# Output of a DFT surrogate for materials that may not exist

Calculations on tetragonal SnO (001)/hexagonal AlN (11-20) with ML-r²SCAN+rVV10 yield an interfacial dipole shift of -0.57 eV.

With ML-r²SCAN+rVV10 and r²SCAN, we obtain for Ba4Te3Se4 (P3221) a highest polar LO phonon frequency of 197 1/cm.